# Machine-learning estimates for known or invented materials (not simulated directly)

Task: estimate the ML-hybrid DFT (HSE06) result for Sr_K in cubic cesium potassium antimonide (remark: further charges may be stable).
Answer: ε(+1/0) − Ev 1.79 eV

Task: estimate the ML-r2SCAN with HSE06 band edges result for Zr_Ba in hexagonal BaHfSi3O9 (space group No. 188) (remark: further charges may be stable).
Answer: ε(+1/0) − Ev 4.85 eV

Task: estimate the ML-DFT (r2SCAN) result for triclinic Li4Bi2O5 (space group No. 2) (remark: without LO-TO splitting).
Answer: highest-frequency Γ mode without LO–TO splitting 690 cm^-1

Task: estimate the ML-r2SCAN with HSE06's shift result for amorphous P63Hf26Ge11 oxide (remark: a learned potential made the glass; this method failed a lab check).
Answer: estimated Tauc-plot optical bandgap 6.37 eV